Estimates, from a fitted model

# ML-estimated room-temperature thermal conductivity [W/m·K]; ML-estimated bulk modulus [gigapascals]; ML-estimated volume per atom [Å³]
Mn$_{0.45}$V$_{2.55}$Si, 11 190 13.06
HoI$_3$O$_{12}$, 2.4 50 14.58
MgP$_2$Sr$_2$, 2.1 47 26.8
Cu$_3$NbS$_{3.46}$As$_{0.54}$, 2.7 50 19.45
FK3NiO4, 1.5 36 16.63